Estimates from a network trained on simulations for possibly hypothetical materials.

formula	symmetry	functional	max. polar LO freq. [cm⁻¹]
Sb2Te3	#62	ML-r2SCAN+rVV10 and r2SCAN	178